Surrogate-model predictions

## hexagonal Pt2B(10-10)/hexagonal Re(0001) junction
ML-estimated r2SCAN+rVV10 results
work per unit area to separate the interface into two free surfaces: 4.49 J m-2

## Pm-3m YMg(100) on Pm-3m ZrIr3(100)
ML-estimated r2SCAN+rVV10 results
work per unit area to separate the interface into two free surfaces: 4.77 J m-2

## film of Pd(111) on CrB-structured YSi(111)
ML-estimated r2SCAN+rVV10 results
remark: this method has passed no lab check, and failed one on pairs that react
reversible work per unit area to separate the interface into two free surfaces: 3.7 J m-2

## CsCl-type YAg(111)/hexagonal LaGa2(0001) junction
ML-estimated r2SCAN+rVV10 results
work per unit area to separate the interface into two free surfaces: 2.49 J m-2